Task: estimate the ML-r²SCAN result for Y6Hf3Fe4Sb5 (Immm).
Answer: formation energy per atom -0.66 eV/atom